Formula & Space group & Case & Theory & Result \\
\hline
YSc3Pt2 & Pmc21 & (010) surface & ML-RPBE & adsorption energy of O by RPBE -3.23 eV \\
TaNiRuPt & Pmmm & (101) surface & ML-RPBE & adsorption energy of COOH by RPBE -1.30 eV \\